Predictions of a model fitted to DFT for known or invented materials (not first-principles results):

formula  symmetry  functional  ħω_p [eV]
Sr₂Ir₃PdBi₄  #115  ML-r²SCAN+rVV10  3.62
Ba2BiCuO6  I4/mmm  ML-r2SCAN  0.92